Rough figures, taken from calculations and perturbed at random.

Here the conduction band offset ΔE$_c$ (positive if lower in β-Al$_{0.25}$Ga$_{1.75}$O$_3$) for the β-(Al$_{0.125}$Ga$_{0.875}$)$_2$O$_3$–β-Al$_{0.25}$In$_{0.25}$Ga$_{1.5}$O$_3$ heterointerface, ($\bar{2}$01) orientation, at the in-plane lattice constant of β-Al$_{0.25}$In$_{0.25}$Ga$_{1.5}$O$_3$ is given by approximate dielectric-dependent hybrid + SOC as about -0.13 eV.
We report the approximate HSE06 + SOC conduction band offset ΔE$_c$ (positive if lower in Al$_{0.8125}$Ga$_{0.1875}$P) for Al0.8125Ga0.1875P/Al0.0625Ga0.9375P on Al0.625Ga0.375P(001) as about 0.27 eV.
For reference, the approximate HSE06 + SOC conduction band offset ΔE$_c$ (positive if lower in In$_{0.1875}$Al$_{0.5}$Ga$_{0.3125}$Sb) for the In$_{0.1875}$Al$_{0.5}$Ga$_{0.3125}$Sb–In$_{0.625}$Ga$_{0.375}$As$_{0.8125}$Sb$_{0.1875}$ heterointerface, (001) orientation, at the in-plane lattice constant of InAs is -1.28 eV.
The approximate HSE06 + SOC functional places the conduction band offset ΔE$_c$ (positive if lower in In$_{0.125}$Ga$_{0.875}$P) for the InGaP (12.5% In)–AlGaP (68.75% Al) heterointerface, (001) orientation, at the in-plane lattice constant of GaP at -0.40 eV.
For the InGaP (43.75% In)–GaAs heterointerface, (110) orientation, at the in-plane lattice constant of GaAs, the approximate HSE06 + SOC conduction band offset ΔE$_c$ (positive if lower in In$_{0.4375}$Ga$_{0.5625}$P) is about -0.1 eV.
Approximate HSE06 + SOC predicts the conduction band offset ΔE$_c$ (positive if lower in In$_{0.0625}$Ga$_{0.9375}$As$_{0.8125}$P$_{0.1875}$) for the In$_{0.0625}$Ga$_{0.9375}$As$_{0.8125}$P$_{0.1875}$–Al$_{0.8125}$Ga$_{0.1875}$As$_{0.6875}$P$_{0.3125}$ heterointerface, (001) orientation, at the in-plane lattice constant of GaAs to be about 0.1 eV.
The approximate HSE06 + SOC functional places the conduction band offset ΔE$_c$ (positive if lower in In$_{0.1875}$Ga$_{0.8125}$N) for the InGaN (18.75% In)–InAlN (31.25% In) heterointerface, (0001) orientation, at the in-plane lattice constant of ZnO at about 0.43 eV.
